Estimated by a model fitted to DFT

Formula; Space group; System; Functional; Remark; Result
m-HfO2; -; Ni at a Hf site next to substitutional Sc on the Hf sublattice; estimated HSE06; shallow levels aren't counted; transition level above valence band (-2/-3) 1.96 eV
SiC; P63mc; arsenic migration by the interstitial mechanism, 4H, charge +1; ML-predicted r2SCAN; -; migration barrier 2.2 eV